# Learned estimates of DFT results for real and hypothetical materials

With ML-r²SCAN, we obtain for Cr1 Cu1 Zr2 [P4/mmm] a width of hyperbolic range of 0.000 eV.
With ML-r²SCAN, we obtain for Re1 Si1 Zr1 [I4/mmm] a width of hyperbolic range of 0.000 eV.
With ML-r2SCAN+rVV10, we obtain for La5 Pt1 Sb2 [Pbam] a width of hyperbolic range of 0.000 eV.
Calculations on Au2 H3 V8 [I4/mmm] with ML-r²SCAN yield a width of hyperbolic range of 0.000 eV.
With ML-r²SCAN, we obtain for Au2 Si2 Yb1 [I4/mmm] a width of hyperbolic range of 0.000 eV.
With ML-r²SCAN, we obtain for Mn1 Pt1 Sn2 [Pmma] a width of hyperbolic range of 0.000 eV.
With ML-r²SCAN, we obtain for Ag1 Mn8 [C2/m] a width of hyperbolic range of 0.000 eV.
With ML-r²SCAN, we obtain for Hf4BSiS2 [P2/m] a width of hyperbolic range of 0.066 eV.
Calculations on Nb3 Ta4 Y2 [P-3m1] with ML-r²SCAN yield a width of hyperbolic range of 0.000 eV.
With ML-r²SCAN, we obtain for Ca2Ag5Zn3 [P-4m2] a width of hyperbolic range of 0.000 eV.
Calculations on Ag1 Ti1 Zn1 [P-3m1] with ML-r²SCAN yield a width of hyperbolic range of 0.000 eV.
Calculations on LaCu2In [Pmma] with ML-r²SCAN yield a width of hyperbolic range of 0.000 eV.
With ML-r²SCAN, we obtain for Ca3 Mg1 [Immm] a width of hyperbolic range of 0.000 eV.
With ML-r²SCAN, we obtain for Al3 Pd2 Te2 [R-3m] a width of hyperbolic range of 0.047 eV.
Calculations on Al1 Cd1 Mn1 O6 Sr1 [I4mm] with ML-r2SCAN+U yield a width of hyperbolic range of 0.001 eV.
With ML-r²SCAN, we obtain for Nb4 Sc5 Y1 [P4/mmm] a width of hyperbolic range of 0.000 eV.
With ML-r²SCAN, we obtain for YSc2Rh6 [C2/m] a width of hyperbolic range of 0.000 eV.
Calculations on Ir1 Nb2 Zr2 [I4/mmm] with ML-r²SCAN yield a width of hyperbolic range of 0.000 eV.
With ML-r2SCAN+rVV10, we obtain for Ca1 Pt1 Sr2 [Cmcm] a width of hyperbolic range of 0.000 eV.
With ML-r²SCAN, we obtain for Hf3 N1 Rh1 [Cmcm] a width of hyperbolic range of 0.000 eV.
Calculations on Ba1 In3 Pt2 [Cmmm] with ML-r²SCAN yield a width of hyperbolic range of 0.000 eV.
Calculations on Ag4 Ca1 In1 Zn2 [Cmcm] with ML-r²SCAN yield a width of hyperbolic range of 0.000 eV.
Calculations on Co4 Ge3 Ni7 Sn1 [P-4] with ML-r²SCAN yield a width of hyperbolic range of 0.000 eV.
With ML-r²SCAN, we obtain for Ni1 Ta2 W1 [P4/mmm] a width of hyperbolic range of 0.000 eV.
With ML-r²SCAN, we obtain for MgZr13Zn10Ga2Pt2 [Cm] a width of hyperbolic range of 0.000 eV.
With ML-r²SCAN, we obtain for Hf1 Rh3 Ta3 V16 Zr1 [P4mm] a width of hyperbolic range of 0.000 eV.
With ML-r²SCAN, we obtain for Ca3 Cu4 Si2 [C2/m] a width of hyperbolic range of 0.023 eV.
With ML-r²SCAN, we obtain for Ag2 Ni1 Sr1 [Pnma] a width of hyperbolic range of 0.000 eV.
With ML-r²SCAN, we obtain for Ca1 Cu1 Pd1 Sb2 [P4/nmm] a width of hyperbolic range of 0.000 eV.
Calculations on SrBa2Zn6 [P6/mmm] with ML-r²SCAN yield a width of hyperbolic range of 0.000 eV.
With ML-r2SCAN+rVV10, we obtain for La6SbAs3P2 [C2/m] a width of hyperbolic range of 0.000 eV.
Calculations on Bi7 Te9 Y8 [P-4m2] with ML-r²SCAN yield a width of hyperbolic range of 0.932 eV.